ML estimates for real and hypothetical materials (not first-principles results)

Calculations on K3Ca2TaO6 [C2/m] with ML-r²SCAN yield a static dielectric constant κ of 12.9.
With ML-r2SCAN, with HSE06's ε∞, we obtain for CoZnSr3O6 [P-1] a static dielectric constant κ of 14.4.
With ML-r²SCAN, we obtain for amorphous Ba0.78Sn0.16Nb0.06O1.25 (remark: a learned potential made the glass) a total dielectric constant (electronic + ionic) of 16.8.
Calculations on BiKP4O12 [P-6m2] with ML-r²SCAN yield a high-frequency dielectric constant of 2.69.
Calculations on NaH(100) on a Ge(100) substrate, coincidence cell 4 with ML-r2SCAN+rVV10 (remark: this method failed a lab check) yield an interface separation energy of 0.68 J m⁻².
Calculations on amorphous Si0.75Ga0.25 with an ML model of a learned potential yield a density of 4.02 g/cm^3.
With ML-r²SCAN, we obtain for Ba5Y2 [C2/c] a formation energy from the elements of 0.09 eV per atom.
Calculations on TaCr2 deposited on SiGe(001) with ML-r²SCAN yield an interfacial energy per unit area (γ_int) of 0.88 J m⁻².